a-Si<sub>21.2</sub>Ta<sub>10.4</sub>O<sub>68.4</sub> by ML-hybrid DFT (HSE06) (remark: a learned potential made the glass) => estimated bandgap energy with band tails included 5.3 eV
a-Si<sub>27.2</sub>Al<sub>5.9</sub>Mg<sub>1.7</sub>O<sub>65.1</sub> by ML-DFT (r2SCAN) (remark: a learned potential made the glass) => estimated bandgap energy with band tails included 4.9 eV
amorphous Sb oxynitride with 23% N by ML-DFT (r2SCAN) (remark: a learned potential made the glass) => estimated bandgap energy with band tails included 2.0 eV
a-Y<sub>21.7</sub>Si<sub>16.4</sub>O<sub>55.1</sub>N<sub>6.8</sub> by ML-DFT (r2SCAN) (remark: a learned potential made the glass) => estimated bandgap energy with band tails included 3.9 eV
amorphous Ge5Si6Te82Se7 by ML-r²SCAN+D3 (remark: a learned potential made the glass) => estimated electronic gap not counting tail states 1.0 eV
a-Si<sub>17.4</sub>Sr<sub>15.4</sub>Sc<sub>6.7</sub>O<sub>60.4</sub> by ML-DFT (r2SCAN) (remark: a learned potential made the glass) => estimated bandgap energy with band tails included 4.4 eV
amorphous Ge16Sb28Ga10Se46 by ML-hybrid DFT (HSE06) (remark: a learned potential made the glass) => estimated electronic gap not counting tail states 1.7 eV
amorphous silicon-arsenic-selenium-sulfur (21 at.% Si, 34 at.% As, 22 at.% Se and 23 at.% S) by ML-r²SCAN+D3 (remark: a learned potential made the glass) => estimated electronic gap not counting tail states 2.0 eV
amorphous As50S50 by ML-hybrid DFT (HSE06) (remark: a learned potential made the glass) => estimated electronic gap not counting tail states 2.5 eV
a-Ta<sub>17.3</sub>Y<sub>8.9</sub>Si<sub>4.2</sub>Ti<sub>1.6</sub>O<sub>68.1</sub> by ML-hybrid DFT (HSE06) (remark: a learned potential made the glass) => estimated bandgap energy with band tails included 4.7 eV
amorphous Ge44Ga8Te16Se32 by ML-r²SCAN+D3 (remark: a learned potential made the glass) => estimated electronic gap not counting tail states 1.3 eV
a-Ta<sub>22.8</sub>Al<sub>8</sub>O<sub>69.1</sub> by ML-hybrid DFT (HSE06) (remark: a learned potential made the glass) => estimated bandgap energy with band tails included 4.7 eV
a-Si<sub>3</sub>Se<sub>7</sub> by ML-r²SCAN+D3 (remark: a learned potential made the glass) => estimated electronic gap not counting tail states 2.3 eV
amorphous silicon-arsenic-tellurium-selenium (11 at.% Si, 13 at.% As, 64 at.% Te and 12 at.% Se) by ML-hybrid DFT (HSE06) (remark: a learned potential made the glass) => estimated electronic gap not counting tail states 1.5 eV
amorphous Y71Si29 oxynitride with 24% N by ML-DFT (r2SCAN) (remark: a learned potential made the glass) => estimated bandgap energy with band tails included 3.3 eV
amorphous Si36Sb7Te40Se17 by ML-r²SCAN+D3 (remark: a learned potential made the glass) => estimated electronic gap not counting tail states 1.5 eV